YZrB4 in #71
functional: ML-DFT-r2SCAN
electron-phonon resistivity at 300 K: 10.0 μΩ·cm